1. MgIn/Si(111) interface, with interfacial Ga: ML-DFT (r2SCAN) energy per unit interface area 0.5 J/m²